Crystal	Symmetry	System	Theory	Result
Ca₅AgAu₂	I4/mcm	-	ML-PBEsol	ρ(300 K) 31.7 uOhm cm
Ba₅ZnAl₅	P6̄m2	-	ML-r2SCAN	formation enthalpy -0.25 eV atom⁻¹
FeMoF6	P-3m1	(0001) surface	ML-r2SCAN+rVV10	ionization potential 6.35 eV
ordered CaSe₀.₅S₀.₅	R3m	-	ML-HSE06	predicted electronic band gap 3.53 eV